A fitted model's guesses for known or invented materials

Ba<sub>2</sub>Mg<sub>4</sub>ZnGa<sub>3</sub> in P-4m2 by ML-DFT (r2SCAN) -> bare intraband plasma frequency ħω_p 4.08 eV
Tb<sub>2</sub>Am<sub>2</sub>HfO<sub>4</sub> in R-3m by ML-DFT (r2SCAN) -> bare intraband plasma frequency ħω_p 1.73 eV
Fr<sub>2</sub>Sc<sub>6</sub>Al<sub>9</sub>Au<sub>2</sub> in Pmmn by ML-DFT (r2SCAN) -> bare intraband plasma frequency ħω_p 2.32 eV
VMo7PdAu3 in P42mc by ML-DFT (r2SCAN) -> bare intraband plasma frequency ħω_p 4.07 eV
SrPd<sub>3</sub>Ge in I4mm by ML-DFT (r2SCAN) -> bare intraband plasma frequency ħω_p 3.50 eV
Mg<sub>6</sub>Ni<sub>4</sub>Sn<sub>3</sub>Pt<sub>2</sub> in Immm by ML-DFT (r2SCAN) -> bare intraband plasma frequency ħω_p 4.88 eV
LaNiGa<sub>5</sub> in P-1 by ML-DFT (r2SCAN) -> bare intraband plasma frequency ħω_p 4.77 eV
LiPd<sub>2</sub>PtB in P-62m by ML-DFT (r2SCAN) -> bare intraband plasma frequency ħω_p 4.53 eV
Au<sub>5</sub>Ir<sub>4</sub> in I4/mmm by ML-DFT (r2SCAN) -> bare intraband plasma frequency ħω_p 4.91 eV
La<sub>4</sub>Y<sub>3</sub>Ga<sub>2</sub>Cu<sub>16</sub>Ni<sub>2</sub> in C2/m by ML-DFT (r2SCAN) -> bare intraband plasma frequency ħω_p 3.10 eV
Ba<sub>2</sub>PtZn<sub>2</sub> in C2/m by ML-DFT (r2SCAN) -> bare intraband plasma frequency ħω_p 2.81 eV
ordered Ni<sub>3</sub>Al<sub>0.5</sub>Ga<sub>0.5</sub> in I-42m by ML-DFT (r2SCAN) -> bare intraband plasma frequency ħω_p 4.20 eV